Within ML-r2SCAN+rVV10, FrErS2 (space group R-3m, rhombohedral) is found to have a hole mass of 0.93 m_e.